All values below are estimates from a machine-learned model of what the named method would give, not calculations or measurements. Some random noise has been added.

Using ML-estimated r2SCAN, we find that the interfacial segregation energy (energy at the preferred interface site, taking the semiconductor interior as zero) for Ga on the Si sublattice at the junction of ZrNi3 (relaxed from COD 1523228) and Si(001) (remark: an idealized interface) is about -1.00 eV.
This section concerns S occupying one Si site at the buried interface of Pd-covered Si(001) (remark: an idealized interface), whose dopant segregation energy (best interface site relative to the semiconductor interior, negative if the interface is preferred) in ML-estimated r2SCAN is about -2.3 eV.
If you need the interfacial dopant segregation energy for the amorphous Tm0.9Zn0.1O1.45/Ge(001) heterointerface hosting the Na_i defect (remark: an idealized interface; a learned potential made the glass), ML-estimated r2SCAN gives -3.3 eV.
At the ML-estimated r2SCAN level, the dopant segregation energy (positive if the dopant prefers the semiconductor interior to every interface site) for Be at a site normally held by Si at the interface of amorphous Ca0.8Ge0.2O1.2 on SiGe(001) (remark: an idealized interface; a learned potential made the glass) is about -0.4 eV.
ML-estimated r2SCAN predicts the interface segregation energy (referenced to the dopant inside the semiconductor, negative if the best interface site attracts it) for interstitial Cu at the plane of contact between amorphous Nb0.9Ti0.1O2.45 and SiGe(001) (remark: an idealized interface; a learned potential made the glass) to be -0.05 eV.
Applied to the Na interstitial at the interface of Si(110) with an overlayer of TiCu2Al (remark: an idealized interface), ML-estimated r2SCAN gives the segregation energy (negative when the best interface site is more stable than a site inside the semiconductor) as -2.1 eV.
Evaluating the segregation energy (final minus initial energy as the dopant leaves the semiconductor interior for the best interface site) for N at a site normally held by Si at the interface between HfRu (relaxed from COD 1538250) and Si(110) (remark: an idealized interface) with ML-estimated r2SCAN gives -2.98 eV.
Turning to the Y/Si(111) heterointerface hosting As on a host lattice site (remark: an idealized interface), the ML-estimated r2SCAN interface segregation energy (lowest-energy interface site minus semiconductor bulk site) amounts to about -2.5 eV.
The entry for an extra Mn atom between lattice sites located at the SiGe(110)/Mo3Ge boundary (remark: an idealized interface) records the ML-estimated r2SCAN segregation energy (minimum dopant energy over interface sites minus its energy within the semiconductor) as -2.8 eV.
With exchange and correlation described by ML-estimated r2SCAN, the segregation energy for Co at an interstitial site at the interface of ScIr2 on SiGe(110) (remark: an idealized interface) is -1.6 eV.
Within the ML-estimated r2SCAN approximation, the dopant segregation energy (positive if the dopant prefers the semiconductor interior to every interface site) for the Co interstitial at the Si(001) face beneath a layer of TiSb (relaxed from COD 1531830) (remark: an idealized interface) takes the value about -2.7 eV.
Within ML-estimated r2SCAN, the bulk-to-interface transfer energy (dopant energy at the best interface site minus that in the semiconductor) for a single S interstitial at the interface of Ni3Sn4 on Ge(110) (remark: an idealized interface) comes to -2.7 eV.
For the Hf_i defect sitting between the Sr film and the Si(111) surface (remark: an idealized interface), we find the ML-estimated r2SCAN segregation energy (best interface site versus semiconductor bulk, negative values favour pile-up) to be -1.4 eV.
